Predictions of a model fitted to DFT for possibly hypothetical materials (not simulated directly)

glassy SiO2-Ta2O5-Y2O3 (molar ratio 85.7:9.1:5.1)
functional: ML-r2SCAN+rVV10
remark: a learned potential made the glass
energy of formation from the elements: -3.0 eV/atom